Approximate values from a learned model for possibly hypothetical materials

1. Na3MgTl4 (I4/mmm): ML-DFT (r2SCAN) C_abs/V of a small sphere in water (400–700 nm) 17.6 μm²/μm³
2. cubic Y4GeZn (F-43m): ML-DFT (r2SCAN) C_abs/V of a small sphere in water (400–700 nm) 18.3 μm²/μm³
3. Mg2GaIn (P63/mmc): ML-DFT (r2SCAN) C_abs/V of a small sphere in water (400–700 nm) 6.43 μm²/μm³
4. Ba2MgGa3Al4 (P-4m2): ML-DFT (r2SCAN) C_abs/V of a small sphere in water (400–700 nm) 10.8 μm²/μm³
5. triclinic Al11Ir4 (P-1): ML-DFT (r2SCAN) C_abs/V of a small sphere in water (400–700 nm) 10.3 μm²/μm³
6. tetragonal Cu2Zn3Al3Y4Ba4 (P4/mmm): ML-DFT (r2SCAN) C_abs/V of a small sphere in water (400–700 nm) 22.1 μm²/μm³
7. Hf6Zr2As4PS3 (P63mc): ML-DFT (r2SCAN) C_abs/V of a small sphere in water (400–700 nm) 19.1 μm²/μm³
8. triclinic Ni2Nb2V3 (P-1): ML-DFT (r2SCAN) C_abs/V of a small sphere in water (400–700 nm) 11.1 μm²/μm³
9. tetragonal MoPd4La2P3 (P-4m2): ML-DFT (r2SCAN) C_abs/V of a small sphere in water (400–700 nm) 14.4 μm²/μm³
10. PtZnSe (Imm2): ML-DFT (r2SCAN) C_abs/V of a small sphere in water (400–700 nm) 13.8 μm²/μm³
11. tetragonal SnCuZn5 (P4/mmm): ML-DFT (r2SCAN) C_abs/V of a small sphere in water (400–700 nm) 7.82 μm²/μm³
12. YScS2Al4 (Amm2): ML-DFT (r2SCAN) C_abs/V of a small sphere in water (400–700 nm) 15.0 μm²/μm³
13. tetragonal Ru5Ga2VAl2 (I-42m): ML-DFT (r2SCAN) C_abs/V of a small sphere in water (400–700 nm) 9.0 μm²/μm³
14. GaAu4In2Al (R-3m): ML-DFT (r2SCAN) C_abs/V of a small sphere in water (400–700 nm) 7.39 μm²/μm³
15. hexagonal Zn2InPd3Bi3 (P-62m): ML-DFT (r2SCAN) C_abs/V of a small sphere in water (400–700 nm) 14.6 μm²/μm³
16. monoclinic SnRe2Fe4Al (C2): ML-DFT (r2SCAN) C_abs/V of a small sphere in water (400–700 nm) 11.0 μm²/μm³
17. monoclinic Ni10Sr2Ba3Sb4P6 (C2/c): ML-DFT (r2SCAN) C_abs/V of a small sphere in water (400–700 nm) 23.2 μm²/μm³
18. trigonal Os3V2Ge (P-3m1): ML-DFT (r2SCAN) C_abs/V of a small sphere in water (400–700 nm) 5.98 μm²/μm³
19. tetragonal Cu4Pd2Ta2P5 (I4/mmm): ML-DFT (r2SCAN) C_abs/V of a small sphere in water (400–700 nm) 14.2 μm²/μm³
20. Y3Mg3AgPd2Rh3 (Pnma): ML-DFT (r2SCAN) C_abs/V of a small sphere in water (400–700 nm) 19.8 μm²/μm³
21. rhombohedral ZnIrSr2 (R3m): ML-r2SCAN+rVV10 C_abs/V of a small sphere in water (400–700 nm) 26.2 μm²/μm³
22. TiCrIr2 (P4/mmm): ML-DFT (r2SCAN) C_abs/V of a small sphere in water (400–700 nm) 7.28 μm²/μm³
23. tetragonal GaMgPr (I4/mmm): ML-DFT (r2SCAN) C_abs/V of a small sphere in water (400–700 nm) 16.7 μm²/μm³
24. Mg5Sn3P (P63/mcm): ML-DFT (r2SCAN) C_abs/V of a small sphere in water (400–700 nm) 11.1 μm²/μm³
25. SCo3Zn (Imma): ML-DFT (r2SCAN) C_abs/V of a small sphere in water (400–700 nm) 15.9 μm²/μm³
26. triclinic SrGe2BiSb (P1): ML-r2SCAN+rVV10 C_abs/V of a small sphere in water (400–700 nm) 10.3 μm²/μm³
27. Y4GdS4 (I4/m): ML-DFT (r2SCAN) C_abs/V of a small sphere in water (400–700 nm) 42.9 μm²/μm³
28. cubic InIr4Gd (F-43m): ML-DFT (r2SCAN) C_abs/V of a small sphere in water (400–700 nm) 11.4 μm²/μm³
29. trigonal AlGaNiCd (P3m1): ML-DFT (r2SCAN) C_abs/V of a small sphere in water (400–700 nm) 10.6 μm²/μm³
30. monoclinic Ag3Cu2Sc5Ca4 (P21/m): ML-DFT (r2SCAN) C_abs/V of a small sphere in water (400–700 nm) 31.2 μm²/μm³
31. tetragonal Sn4CuZn3Zr2Y (P4/mmm): ML-DFT (r2SCAN) C_abs/V of a small sphere in water (400–700 nm) 12.0 μm²/μm³
32. GaCu2HgPdS6 (Imma): ML-DFT (r2SCAN) C_abs/V of a small sphere in water (400–700 nm) 16.1 μm²/μm³